Machine-learning estimates, not calculations

Compound & Symmetry & System & Theory & Result \\
\hline
tetragonal GeO2 & - & one Zr atom in place of a host Ge atom in the first coordination shell of one F atom in place of a host O atom & ML-HSE06 & complex binding energy with E_F at the valence band's top 0.17 eV \\
wurtzite GaN & - & Si at a Ga site paired with interstitial Fe & surrogate HSE06 & energy lowering upon pairing, Si_Ga(+1) + Fe_i(+2) → Si_Ga–Fe_i(+3) -1 eV \\
α-quartz SiO2 & - & first-neighbour pair formed by substitutional F on the O site and Ba occupying one Si site & surrogate HSE06 & binding energy of the pair in charge state +1 2.62 eV \\
monoclinic ZrO2 & - & Ge substituting for Zr and a single Mn interstitial side by side & ML-predicted HSE06 & binding energy of the 0 complex 0.94 eV \\
monoclinic HfO2 & P21/c & Y occupying one Hf site with the Li-on-Hf substitution as its nearest neighbour & ML-HSE06 & fixed-charge binding energy for Li_Hf(+1) + Y_Hf(-1) → Li_Hf–Y_Hf(0) 0.95 eV \\
rutile TiO2 & - & C_Ti-In_Ti complex & ML-predicted HSE06 & binding energy (positive if they attract) (C_Ti(+1) + In_Ti(-1) → C_Ti–In_Ti(0)) 0.4 eV \\
silicon & - & Pt replacing a Si atom paired with an extra, interstitial Mn atom & ML-estimated HSE06 & complex binding energy with E_F at the conduction band's bottom 1.46 eV \\
SiGe, ordered as zinc blende (the real alloy is random) & - & Bi at a Si site next to Mg in place of one Si atom & ML-HSE06 & binding energy (positive if they attract) (between neutral defects) 1.33 eV \\
germanium & - & N_Ge-Li_i complex & ML-HSE06 & fixed-charge binding energy for N_Ge(-1) + Li_i(+1) → N_Ge–Li_i(0) 0.98 eV \\
HfSiO4 & I41/amd & sodium in place of one silicon atom beside manganese on the hafnium site & surrogate HSE06 & fixed-charge binding energy for Mn_Hf(-2) + Na_Si(-3) → Mn_Hf–Na_Si(-5) -1.75 eV \\
Hf0.5Zr0.5O2 in hafnia's polar orthorhombic form, with Hf and Zr in alternate (001) planes & - & Fe-on-Hf substitution as a nearest neighbour of the H_i defect & ML-estimated HSE06 & binding energy (positive if they attract) (Fe_Hf(+1) + H_i(+1) → Fe_Hf–H_i(+2)) 0.04 eV \\
wurtzite AlN & P63mc & complex of a C_N substitution and Re at an Al site & ML-HSE06 & association energy for C_N(-1) + Re_Al(0) → C_N–Re_Al(-1) 0.54 eV \\
θ-Al2O3 & C2/m & P on the Al sublattice in the first coordination shell of the Ge-on-Al substitution & surrogate HSE06 & Fermi-level-dependent binding energy at the valence band's top -1.03 eV \\
zinc-blende GaAs & - & Li-on-Ga substitution directly beside Te at a site normally held by As & surrogate HSE06 & binding energy (attraction positive) for Li_Ga(-2) + Te_As(+1) → Li_Ga–Te_As(-1) 0.98 eV \\
litharge-type SnO & - & Cl at a site normally held by O next to the In_Sn substitutional defect & ML-estimated HSE06 & binding energy (positive if they attract) (Cl_O(+1) + In_Sn(-1) → Cl_O–In_Sn(0)) 0.36 eV \\
4H-SiC & - & In on C's site next to interstitial H & ML-estimated HSE06 & binding energy (positive if they attract) (In_C(+1) + H_i(+1) → In_C–H_i(+2)) 0.65 eV \\
β-Si3N4 & - & Al on Si's site next to interstitial O & surrogate HSE06 & binding energy for E_F pinned at the conduction band's bottom -0.82 eV \\
bixbyite In2O3 & - & B on In's site next to Hf on In's site & ML-HSE06 & fixed-charge binding energy for B_In(0) + Hf_In(+1) → B_In–Hf_In(+1) 0.18 eV \\
cubic BAs & F-43m & Ga in place of one B atom paired with interstitial Cr & ML-estimated HSE06 & binding energy of the pair in charge state 0 0.13 eV \\
bixbyite Y2O3 & - & Ti_Y substitutional defect as a nearest neighbour of interstitial H & estimated HSE06 & fixed-charge binding energy for Ti_Y(0) + H_i(-1) → Ti_Y–H_i(-1) 0.19 eV \\
cubic GaSb & - & Cl_i interstitial paired with a hydrogen interstitial & surrogate HSE06 & Fermi-level-dependent binding energy at the valence band's top 0.11 eV \\
MgO & Fm-3m & single O vacancy adjacent to the Ge_Mg substitutional defect & ML-predicted HSE06 & association energy for Ge_Mg(+2) + v_O(0) → Ge_Mg–v_O(+2) 1.37 eV \\
InGaZnO4 & P2/m & Sc on In's site next to a vacancy of Ga, an ordered alloy & surrogate HSE06 & defect-pair binding energy for Sc_In(0) + v_Ga(0) → Sc_In–v_Ga(0) 0.05 eV \\
2H-WS2 & P63/mmc & Cd replacing a W atom paired with O substituting for S & ML-HSE06 & binding energy (positive if they attract) (Fermi level at the valence band's top) 0.6 eV \\